Estimates, from a fitted model

For each compound: ML-estimated total thermal conductivity [W/(m K)]; ML-estimated tensile modulus [GPa]; ML-estimated formation enthalpy [eV/atom]; ML-estimated highest optical phonon frequency [cm⁻¹]; ML-estimated bulk modulus [GPa]
K9Bi13O24: 1.8 44.9 -1.44 584 30
ordered Cs0.5K0.5I: 1.1 14.2 -1.74 92.4 11
FeGe2HO6 (P-1, #2): 5.1 113 -1.72 1664 90
Sb(InO2)3: 2.7 133 -1.76 709 130
Bi0.87Sb1.13AlO4Cl: 1.7 94 -1.98 713 66
BaZr2MoS2O6: 1.9 85 -2.73 852 71
CuBiTeCl2: 0.71 37.3 -0.63 243 38
Si0.9C0.1 (Ia-3, #206): 17 175 0.03 663 110
GdCuSb: 3.1 109 -0.77 187 71
Fe0.6Mg0.4Te: 2.0 49.7 -0.46 273 35
GaGe4Se8 (F-43m, #216): 1.2 37.2 -0.41 322 32
Li5Sm6NbCu3O17: 1.7 162 -2.80 693 120
RbSrAl3F12: 1.9 86 -3.89 698 59
Gd(KO)3: 1.9 51 -2.28 468 47
Mn2Si2O7: 4.5 143 -2.62 1052 100
Ta0.04Ti0.96Be12: 56 295 -0.16 843 120
Cs6Ni9Sb2Se15: 0.8 28.1 -0.69 281 22
Ni2YBP2O10: 3.7 177 -2.58 1265 130
NbAg3Te4 (P-43m): 1.2 28.0 -0.26 231 21
Ca3Sc4Bi2O12: 1.9 173 -3.08 671 130
Sb3Cr: 5.4 101 -0.06 230 71
V2.9Ru0.1As2: 3.5 186 -0.54 345 130
LiBiSi3O8: 1.7 101 -2.65 1136 67
Y2As3N7 (P-42_1m, #113): 9 163 -0.51 997 130
Li2HfO3 (C2/c, #15): 3.7 167 -3.08 697 110
Nd5As2O10Br: 1.4 106 -3.06 755 90
NH4H2VO4: 1.6 34.4 -1.15 3105 24
Fe2Ge3Se3 (R3, #146): 2.2 102 -0.30 307 68